Estimated by a model fitted to DFT

Pm-3m MgAg(111)/P4<sub>2</sub>/mnm tin dioxide (100) junction
functional: surrogate r²SCAN+rVV10
remark: this method failed a lab check: work of separation
work of separation W<sub>sep</sub>: 2.06 J/m2

Cmcm titanium disilicide (001)/P6<sub>3</sub>/mmc rhenium(10-10) junction
functional: surrogate r²SCAN+rVV10
work of separation W<sub>sep</sub>: 4.66 J/m2

Fm-3m lanthanum(111)/I4/mcm pentamolybdenum trisilicide (110) junction
functional: surrogate r²SCAN+rVV10
work of separation W<sub>sep</sub>: 3.05 J/m2

P6<sub>3</sub>/mmc AuSn(0001)/Pm-3m PdCu<sub>3</sub>(110) junction
functional: surrogate r²SCAN+rVV10
work of separation W<sub>sep</sub>: 2.92 J/m2

P-6m2 zirconium monotelluride (10-11)/P2/c magnesium tungstate (110) junction
functional: surrogate r²SCAN+rVV10
remark: this method failed a lab check: work of separation
work of separation W<sub>sep</sub>: 1.59 J/m2

I-4 trinickel phosphide (110)/Fm-3m potassium chloride (110) junction
functional: surrogate r²SCAN+rVV10
remark: this method failed a lab check: work of separation
work of separation W<sub>sep</sub>: 0.54 J/m2

R-3m Bi(01-12) on R-3m Ba3V2O8(0001)
functional: surrogate r²SCAN+rVV10
remark: this method failed a lab check: work of separation
work of separation W<sub>sep</sub>: 0.28 J/m2

I-43d yttrium sesquicarbide (100)/P-43m copper vanadium selenide (100) junction
functional: surrogate r²SCAN+rVV10
remark: this method failed a lab check: work of separation
work of separation W<sub>sep</sub>: 1.88 J/m2

Ibam silicon disulfide (010)/P4/nmm tungsten trioxide (001) junction
functional: surrogate r²SCAN+rVV10
work of separation W<sub>sep</sub>: 0.25 J/m2

P6<sub>3</sub>/mmc vanadium aluminum carbide (0001)/P6<sub>3</sub>/mmc MgMoN<sub>2</sub>(0001) junction
functional: surrogate r²SCAN+rVV10
remark: this method failed a lab check: work of separation
work of separation W<sub>sep</sub>: 2.48 J/m2

P63/mmc RhTe(10-10) on P63/mmc Re(10-10)
functional: surrogate r²SCAN+rVV10
work of separation W<sub>sep</sub>: 2.68 J/m2

R-3m strontium cyanamide (01-12)/Fd-3m silicon(110) junction
functional: surrogate r²SCAN+rVV10
work of separation W<sub>sep</sub>: 1.34 J/m2

P6/mmm SrAg<sub>5</sub>(0001)/Cm AlGa<sub>3</sub>N<sub>4</sub>(010) [wurtzite (11-20)] junction
functional: surrogate r²SCAN+rVV10
remark: this method failed a lab check: work of separation
work of separation W<sub>sep</sub>: 1.37 J/m2

Pnma cobalt monoboride (110)/I4/mcm ditantalum silicide (101) junction
functional: surrogate r²SCAN+rVV10
work of separation W<sub>sep</sub>: 5.21 J/m2

Imma Ca<sub>3</sub>GeO(121)/Pnma Ca<sub>3</sub>SiO(001) junction
functional: surrogate r²SCAN+rVV10
work of separation W<sub>sep</sub>: 2.04 J/m2

Pmmn Cu<sub>3</sub>Al(100)/P6<sub>3</sub>/mmc niobium diselenide (0001) junction
functional: surrogate r²SCAN+rVV10
work of separation W<sub>sep</sub>: 1.3 J/m2

Pm-3m Ni3Si(100) on P21/m TiS3(001)
functional: surrogate r²SCAN+rVV10
remark: this method failed a lab check: work of separation
work of separation W<sub>sep</sub>: 2.5 J/m2

Pm-3m SmRh(100)/P-43m copper niobium sulfide (100) junction
functional: surrogate r²SCAN+rVV10
remark: this method failed a lab check: work of separation
work of separation W<sub>sep</sub>: 2.23 J/m2

P2<sub>1</sub>/c Pd<sub>7</sub>Se<sub>2</sub>(001)/Fd-3m ZrW<sub>2</sub>(110) junction
functional: surrogate r²SCAN+rVV10
work of separation W<sub>sep</sub>: 4.65 J/m2

Fm-3m lanthanum monotelluride (100)/P4/nmm Ta<sub>2</sub>Se(001) junction
functional: surrogate r²SCAN+rVV10
work of separation W<sub>sep</sub>: 0.99 J/m2

P4/nmm HfSiS(001) on I-42m NiSi3P4(102)
functional: surrogate r²SCAN+rVV10
remark: this method failed a lab check: work of separation
work of separation W<sub>sep</sub>: 0.28 J/m2

I4/m CsAgO(110) on P42/nmc HfO2(101)
functional: surrogate r²SCAN+rVV10
work of separation W<sub>sep</sub>: 0.51 J/m2

Fdd2 Y<sub>3</sub>Ge<sub>5</sub>(011)/Cm InGa<sub>3</sub>N<sub>4</sub>(010) [wurtzite (11-20)] junction
functional: surrogate r²SCAN+rVV10
remark: this method failed a lab check: work of separation
work of separation W<sub>sep</sub>: 2.01 J/m2

Im-3m niobium(110)/P4<sub>1</sub>2<sub>1</sub>2 tellurium dioxide (101) junction
functional: surrogate r²SCAN+rVV10
remark: this method failed a lab check: work of separation
work of separation W<sub>sep</sub>: 3.68 J/m2

Pm-3m VTc(110)/P-62m palladium silicide (11-21) junction
functional: surrogate r²SCAN+rVV10
work of separation W<sub>sep</sub>: 4.04 J/m2

interface between zinc(0001) and C54-structured titanium disilicide (111)
functional: surrogate r²SCAN+rVV10
remark: this method has passed no lab check, and failed one on pairs that react
work of separation W<sub>sep</sub>: 1.41 J/m2

Pnma zirconium monogermanide (001)/I4/mmm Ba<sub>4</sub>Sb<sub>2</sub>O(001) junction
functional: surrogate r²SCAN+rVV10
remark: this method failed a lab check: work of separation
work of separation W<sub>sep</sub>: 0.9 J/m2

Pna2<sub>1</sub> magnesium germanium nitride (100)/Pmn2<sub>1</sub> Cu<sub>2</sub>MgSiSe<sub>4</sub>(110) junction
functional: surrogate r²SCAN+rVV10
work of separation W<sub>sep</sub>: 0.8 J/m2

Pb(001) on W-ended W2B(001) (CuAl2 structure)
functional: surrogate r²SCAN+rVV10
remark: this method has passed no lab check, and failed one on pairs that react
work of separation W<sub>sep</sub>: 2.22 J/m2

Fm-3m gold(111)/Pbam Ru<sub>5</sub>Si<sub>3</sub>(010) junction
functional: surrogate r²SCAN+rVV10
work of separation W<sub>sep</sub>: 2.98 J/m2

Os(0001) on B-ended ScB2(11−21) (aluminium diboride structure)
functional: surrogate r²SCAN+rVV10
remark: this method has passed no lab check, and failed one on pairs that react
work of separation W<sub>sep</sub>: 4.94 J/m2

P63/mmc TaS2(0001) on Fm-3m Co2MnGa(110)
functional: surrogate r²SCAN+rVV10
work of separation W<sub>sep</sub>: 1.7 J/m2